# Estimates from a network trained on simulations for possibly hypothetical materials (not calculations)

When Gd3Y9Ga4O24 (I41/amd, no. 141) is calculated with ML-r²SCAN+U, the Debye temperature from the mean lattice vibrational frequency is 634 K. When CuCdAlSe3 (Cm, no. 8) is calculated with ML-r²SCAN+rVV10, the Debye temperature from the mean lattice vibrational frequency is 316 K. When Sm2ReO5 (P4/n, no. 85) is calculated with ML-r²SCAN, the Debye temperature from the mean lattice vibrational frequency is 626 K. When Zr2V3Cu6Ni9Pt22 (P63/mmc) is calculated with ML-r²SCAN+rVV10, the Debye temperature from the mean lattice vibrational frequency is 297 K. We ran ML-r²SCAN on Sr4InTaO8 (Cmmm, no. 65) and found that its Debye temperature from the mean lattice vibrational frequency is 534 K. We ran ML-r²SCAN on CrOF (Pnma, no. 62) and found that its Debye temperature from the mean lattice vibrational frequency is 749 K. When RbTmTe2 (R-3m, no. 166) is calculated with ML-r²SCAN+rVV10, the Debye temperature from the mean lattice vibrational frequency is 173 K. When Mg2MnS3 (Cc, no. 9) is calculated with ML-r²SCAN+rVV10, the Debye temperature from the mean lattice vibrational frequency is 449 K. When magnesium sesquicarbide (Pnnm, no. 58) is calculated with ML-r²SCAN, the Debye temperature from the mean lattice vibrational frequency is 997 K. We ran ML-r²SCAN+U on MoGeP3O11 (R-3c, no. 167) and found that its Debye temperature from the mean lattice vibrational frequency is 996 K. We ran ML-r²SCAN on InBS2 (R-3m, no. 166) and found that its Debye temperature from the mean lattice vibrational frequency is 577 K. We ran ML-r²SCAN on Na8Cu5O10 (Cm, no. 8) and found that its Debye temperature from the mean lattice vibrational frequency is 567 K. We ran ML-r²SCAN on GdY2In3O9 (P63cm) and found that its Debye temperature from the mean lattice vibrational frequency is 603 K. We ran ML-r²SCAN+rVV10 on RbPb2Br5 (I4/mcm, no. 140) and found that its Debye temperature from the mean lattice vibrational frequency is 150 K. When AlCrO3 (Pnma, no. 62) is calculated with ML-r²SCAN+U, the Debye temperature from the mean lattice vibrational frequency is 879 K. When BaSr7CdN2O6 (P-1, no. 2) is calculated with ML-r²SCAN, the Debye temperature from the mean lattice vibrational frequency is 407 K.